These calculated values have been blurred a little, so none is exact

Formula & Case & Theory & Binding energy evaluated at the conduction band's bottom [eV] \\
\hline
silicon & complex of Ga replacing a Si atom and N in place of one Si atom & approximate HSE06 & 0.37 \\